Task: estimate the ML-r2SCAN shifted to the HSE06 gap result for AlRuI6 in No. 148.
Answer: efficiency of an ideal solar cell 0.5 μm thick by direct absorption 27.5 %

Q: What does ML-r2SCAN+rVV10 shifted to the HSE06 gap give for C6H9CdCl2N3S in P-1?
A: The efficiency of an ideal solar cell 0.5 μm thick by direct absorption is 0.1 %.

Q: What does ML-r2SCAN+rVV10 shifted to the HSE06 gap give for Rb2CdSnBr6 in No. 148?
A: The efficiency of an ideal solar cell 0.5 μm thick by direct absorption is 3.6 %.

Task: estimate the ML-r2SCAN+rVV10 shifted to the HSE06 gap result for Ge8H5N5 in No. 2.
Answer: efficiency of an ideal solar cell 0.5 μm thick by direct absorption 9.4 %

Task: estimate the ML-r2SCAN+U shifted to the HSE06 gap result for CaTiMoO6 in No. 102.
Answer: efficiency of an ideal solar cell 0.5 μm thick by direct absorption 3.1 %

Task: estimate the ML-r2SCAN shifted to the HSE06 gap result for AlTe2I in No. 24.
Answer: efficiency of an ideal solar cell 0.5 μm thick by direct absorption 18.4 %

Q: What does ML-r2SCAN+U shifted to the HSE06 gap give for Mg2CoPdO5 in Imm2?
A: The efficiency of an ideal solar cell 0.5 μm thick by direct absorption is 19.0 %.

Q: What does ML-r2SCAN+U+rVV10 shifted to the HSE06 gap give for C8Cl14CoO12 in No. 2?
A: The efficiency of an ideal solar cell 0.5 μm thick by direct absorption is 0.5 %.

Q: What does ML-r2SCAN+rVV10 shifted to the HSE06 gap give for NaGe3Cl7 in C2/m?
A: The efficiency of an ideal solar cell 0.5 μm thick by direct absorption is 0.3 %.

Task: estimate the ML-r2SCAN shifted to the HSE06 gap result for CaZn2Se3 in No. 9.
Answer: efficiency of an ideal solar cell 0.5 μm thick by direct absorption 7.3 %

Task: estimate the ML-r2SCAN shifted to the HSE06 gap result for Na3AlP2 in No. 14.
Answer: efficiency of an ideal solar cell 0.5 μm thick by direct absorption 13.4 %

Q: What does ML-r2SCAN shifted to the HSE06 gap give for Fr2Ti(BO3)2 in No. 5?
A: The efficiency of an ideal solar cell 0.5 μm thick by direct absorption is 0.1 %.

Task: estimate the ML-r2SCAN+U shifted to the HSE06 gap result for SrMg14VS16 in No. 47.
Answer: efficiency of an ideal solar cell 0.5 μm thick by direct absorption 1.4 %

Task: estimate the ML-r2SCAN+rVV10 shifted to the HSE06 gap result for YAgSe3 in No. 113.
Answer: efficiency of an ideal solar cell 0.5 μm thick by direct absorption 21.1 %

Q: What does ML-r2SCAN+rVV10 shifted to the HSE06 gap give for Ag3Tl2I5 in No. 12?
A: The efficiency of an ideal solar cell 0.5 μm thick by direct absorption is 3.7 %.

Q: What does ML-r2SCAN shifted to the HSE06 gap give for NaCr3S5 in No. 12?
A: The efficiency of an ideal solar cell 0.5 μm thick by direct absorption is 12.7 %.